Surrogate-model predictions

estimated hybrid DFT (HSE06) gives Be-site B complexed with Be-site Re (B$_\text{Be}$–Re$_\text{Be}$) in wurtzite beryllium monoxide [P6$_3$mc, hexagonal] (remark: shallow levels aren't counted) a (3+/2+) triple donor level below the conduction band of 6.46 eV.
surrogate DFT (r2SCAN) gives Ca migration by the vacancy mechanism in BAs [F-43m] (zinc-blende, on B's site, paired with a vacancy of B, charge -2) a migration barrier of 3.67 eV.
ML-estimated DFT (r2SCAN) predicts that the Pd–vacancy pair moving on the Ir sublattice in iridium (Ir) has a migration barrier of 2.49 eV.
ML-hybrid DFT (HSE06) predicts that Al on Mg's site next to interstitial N in MgO [Fm-3m] has an E$_{bind}$ (neutral defects, positive = bound) of 4.23 eV.
estimated hybrid DFT (HSE06) gives C-site Co complexed with a Si monovacancy (Co$_\text{C}$–V$_\text{Si}$) in 4H-carborundum [P6$_3$mc, hexagonal] an E$_{bind}$ (Co$_\text{C}$ (q = +2) + V$_\text{Si}$ (q = 0) → (Co$_\text{C}$–V$_\text{Si}$) (q = +2), positive = bound) of 5.14 eV.
surrogate hybrid DFT (HSE06) predicts that F at an interstitial site complexed with Ni at an interstitial site (F$_\text{i}$–Ni$_\text{i}$) in elemental silicon (Si) has an E$_{bind}$ (neutral defects, positive = bound) of 0.21 eV.
estimated hybrid DFT (HSE06) predicts that In-site As complexed with In-site Be (As$_\text{In}$–Be$_\text{In}$) in bixbyite indium sesquioxide (remark: shallow levels aren't counted) has a (2+/+) double donor level below the conduction band of 1.94 eV.
estimated DFT (r2SCAN) predicts that the La–vacancy pair moving on the Ta sublattice in tantalum(IV) carbide (TaC) [Fm$\bar{3}$m, cubic] (rock-salt) has a migration barrier of 5.16 eV.
surrogate hybrid DFT (HSE06) gives S-site Te complexed with C at an interstitial site (Te$_\text{S}$–C$_\text{i}$) in 2H-molybdenum(IV) sulfide [P6$_3$/mmc, hexagonal] (remark: shallow levels aren't counted) a (+/0) donor level above the valence band of 0.76 eV.
ML-hybrid DFT (HSE06) gives Sn-site C complexed with Sn-site Zn (C$_\text{Sn}$–Zn$_\text{Sn}$) in rutile tin(IV) oxide [P4$_2$/mnm, tetragonal] (remark: shallow levels aren't counted) a (2+/+) double donor level above the valence band of 0.19 eV.
ML-DFT (r2SCAN) gives the Co–vacancy pair moving on the Si sublattice in nickel disilicide (NiSi$_2$) [Fm$\bar{3}$m, cubic] (fluorite-type) a migration barrier of 1.91 eV.
estimated hybrid DFT (HSE06) gives Ga-site Be complexed with H at an interstitial site (Be$_\text{Ga}$–H$_\text{i}$) in gallium monoarsenide (GaAs) an E$_{bind}$ (Be$_\text{Ga}$ (q = -1) + H$_\text{i}$ (q = +1) → (Be$_\text{Ga}$–H$_\text{i}$) (q = 0), positive = bound) of 0.74 eV.
surrogate hybrid DFT (HSE06) gives O-site Cl complexed with O-site Te (Cl$_\text{O}$–Te$_\text{O}$) in theta-aluminium oxide an E$_{bind}$ (Cl$_\text{O}$ (q = +1) + Te$_\text{O}$ (q = +2) → (Cl$_\text{O}$–Te$_\text{O}$) (q = +3), positive = bound) of -0.24 eV.
surrogate hybrid DFT (HSE06) gives O on S's site next to Si on W's site in 2H-WS2 [P63/mmc] (remark: shallow levels aren't counted) a (−/2−) double acceptor level above the valence band of 0.73 eV.
surrogate hybrid DFT (HSE06) predicts that Hf-site Mg complexed with Fe at an interstitial site (Mg$_\text{Hf}$–Fe$_\text{i}$) in monoclinic hafnium dioxide (remark: shallow levels aren't counted) has a (2+/+) double donor level above the valence band of 1.24 eV.
ML-predicted hybrid DFT (HSE06) predicts that Ga-site Ag complexed with Ga-site Ca (Ag$_\text{Ga}$–Ca$_\text{Ga}$) in gallium mononitride (GaN) (remark: shallow levels aren't counted) has a (2−/3−) triple acceptor level below the conduction band of 0.97 eV.
ML-hybrid DFT (HSE06) gives Al-site Fe complexed with Li at an interstitial site (Fe$_\text{Al}$–Li$_\text{i}$) in aluminium nitride (AlN) (remark: shallow levels aren't counted) a (+/0) donor level above the valence band of 2.45 eV.
ML-estimated DFT (r2SCAN) gives F migration by the vacancy mechanism in TiSi2 [Fddd] (C54, on Si's site, paired with a vacancy of Si) a migration barrier of 1.19 eV.
ML-hybrid DFT (HSE06) predicts that Si-site Ca complexed with Zr-site Mo (Ca$_\text{Si}$–Mo$_\text{Zr}$) in zirconium(IV) silicate (ZrSiO$_4$) [I4$_1$/amd, tetragonal] (remark: shallow levels aren't counted) has a (+/0) donor level above the valence band of 1.13 eV.
ML-estimated hybrid DFT (HSE06) gives Zr-site B complexed with an O monovacancy (B$_\text{Zr}$–V$_\text{O}$) in monoclinic zirconium oxide an E$_{bind}$ (Fermi level at the host's own trapped hole's level, positive = bound) of 0.58 eV.
ML-hybrid DFT (HSE06) predicts that a Zn dopant on a B site neighboring a P dopant on a N site in c-boron nitride (remark: shallow levels aren't counted) has a (0/−) acceptor level above the valence band of 2.21 eV.
estimated DFT (r2SCAN) predicts that the Cl–vacancy pair moving on the O sublattice in scandium(III) oxide (Sc$_2$O$_3$) [Ia$\bar{3}$, cubic] (bixbyite, triply positive) has a migration barrier of 1.91 eV.
ML-hybrid DFT (HSE06) gives In-site Mo complexed with Cr at an interstitial site (Mo$_\text{In}$–Cr$_\text{i}$) in indium monophosphide (InP) an E$_{bind}$ (Mo$_\text{In}$ (q = +1) + Cr$_\text{i}$ (q = +1) → (Mo$_\text{In}$–Cr$_\text{i}$) (q = +2), positive = bound) of 0.21 eV.
ML-estimated hybrid DFT (HSE06) gives Cr diffusing interstitially in yttrium(III) fluoride (YF$_3$) [Pnma, orthorhombic] (orthorhombic, triply positive) a migration barrier of 1.91 eV.
surrogate hybrid DFT (HSE06) predicts that Na at an interstitial site complexed with vanadium at an interstitial site in germanium (Ge) has an E$_{bind}$ (p-type limit, E$_F$ = E$_v$, positive = bound) of -0.24 eV.
surrogate DFT (r2SCAN) predicts that Ge migration by the vacancy mechanism in ZnTe [F-43m] (zinc-blende, on Zn's site, paired with a vacancy of Zn, charge 0) has a migration barrier of 1.69 eV.
ML-DFT (r2SCAN) predicts that the Sb–vacancy pair moving on the Co sublattice in cobalt disilicide (CoSi$_2$) [Fm$\bar{3}$m, cubic] (fluorite-type) has a migration barrier of 2.89 eV.
surrogate hybrid DFT (HSE06) predicts that Ga-site In complexed with O-site Se (In$_\text{Ga}$–Se$_\text{O}$) in beta-gallia [C2/m, monoclinic] has an E$_{bind}$ (In$_\text{Ga}$ (q = 0) + Se$_\text{O}$ (q = +4) → (In$_\text{Ga}$–Se$_\text{O}$) (q = +4), positive = bound) of -0.13 eV.
estimated hybrid DFT (HSE06) predicts that In-site Mg complexed with Ga-site Mn (Mg$_\text{In}$–Mn$_\text{Ga}$) in CuAu-I ordered In$_{0.5}$Ga$_{0.5}$As (an ordered alloy) has an E$_{bind}$ (Mg$_\text{In}$ (q = -1) + Mn$_\text{Ga}$ (q = -1) → (Mg$_\text{In}$–Mn$_\text{Ga}$) (q = -2), positive = bound) of -0.27 eV.
ML-estimated hybrid DFT (HSE06) predicts that Cl on O's site next to Se on O's site in tetragonal SrTiO3 [I4/mcm] (remark: shallow levels aren't counted) has a (7+/5+) transition level above the valence band of 0.58 eV.
ML-estimated hybrid DFT (HSE06) gives substitutional Sn complexed with Cl at an interstitial site (Sn$_\text{C}$–Cl$_\text{i}$) in carbon (C) [Fd$\bar{3}$m, cubic] (remark: shallow levels aren't counted) a (+/0) donor level above the valence band of 2.88 eV.
ML-predicted hybrid DFT (HSE06) predicts that Hf on Si's site next to K on Si's site in α-quartz SiO2 [P3221] has an E$_{bind}$ (Hf$_\text{Si}$ (q = 0) + K$_\text{Si}$ (q = -1) → (Hf$_\text{Si}$–K$_\text{Si}$) (q = -1), positive = bound) of 1.18 eV.